Task: estimate the ML-r²SCAN+rVV10 result for TiC(100)/cubic GeTe(100) (remark: this method failed a lab check).
Answer: ideal work of separation (W_sep) 1.0 J m⁻²

Task: estimate the ML model of a dielectric-dependent hybrid + spin-orbit coupling result for Sr0.5Pb0.5SnO3/KTa0.5Nb0.5O3 on SrTiO3(001) (remark: this method failed a lab check).
Answer: conduction band discontinuity ΔE_c (positive if higher in the second layer) -0.8 eV

Task: estimate the ML-r2SCAN result for BaRh6Ga12 [R-3m, No. 166].
Answer: G-modulus 47 GPa

Q: What does ML-r²SCAN+rVV10 give for ZrS2(0001)/SrTiO3(100) (remark: this method failed a lab check)?
A: The ideal work of separation (W_sep) is 0.5 J m⁻².

Task: estimate the ML-r2SCAN result for K5YO4 [Pmmn, No. 59] (remark: without LO-TO splitting).
Answer: maximum zone-center phonon frequency (no LO-TO splitting) 515 cm^-1

Q: What does ML-r²SCAN+rVV10 with HSE06 band edges give for InSe(0001) [P-6m2] on a CaAgP(10-10) substrate?
A: The valence band discontinuity ΔE_v (positive if higher in the film) is -1.5 eV.

Q: What does ML-r²SCAN with HSE06 band edges give for Pr incorporated on the Sr sublattice (Pr_Sr) in SrHfN2 [R-3m, No. 166] (at the defect's most favorable μ limit) (remark: further charges may be stable)?
A: The defect formation enthalpy with the Fermi energy at midgap is -0.9 eV.

Q: What does ML-HSE06 give for the BaCd2F6(10-11) surface [P-31m, No. 162] (from the bulk band edges)?
A: The ionization potential is 9.3 eV.